Rough figures, taken from calculations and perturbed at random

Calculations on C on O's site next to Zn on Ga's site in β-Ga2O3 [C2/m] with approximate DFT-HSE06 (remark: the host may rearrange around C_O–Zn_Ga(+5); C_O–Zn_Ga(+5) may not be converged; C_O(+5) may not be converged) yield an E_bind for Fermi level at the host's own trapped hole's level (> 0 is attractive) of 3.91 eV.

Calculations on the B(C)–B(C) center in β-silicon carbide with approximate DFT-HSE06 yield an E_bind for (B(C)–B(C))⁰ from B(C)⁰ + B(C)⁰ (> 0 is attractive) of 0.87 eV.

With approximate DFT-HSE06, we obtain for the V(Ge)–C(Si) center in zincblende Si₀.₅Ge₀.₅ (alloy with ordered site occupancy) (remark: C_Si–v_Ge(0) can rearrange into a lower defect; C_Si(0) can rearrange into a lower defect; v_Ge(0) can rearrange into a lower defect) an E_bind for neutral pair from neutral constituents (> 0 is attractive) of 0.37 eV.

Calculations on N migration by the vacancy mechanism in MoS2 [P63/mmc] (bulk 2H, on S's site, paired with a vacancy of S, charge -1, unpaired electrons: 2) with approximate DFT-r2SCAN yield an energy barrier for migration within the (0 0 1) plane of 2.73 eV.